Approximate values from a learned model for materials that may not exist (not first-principles results)

- gallium nitride/Zn0.9375Mg0.0625O, strained to ZnO (10−10): ML-HSE06+SOC (remark: this method failed a lab check) VBO (GaN − Mg0.0625Zn0.9375O) 0.0 eV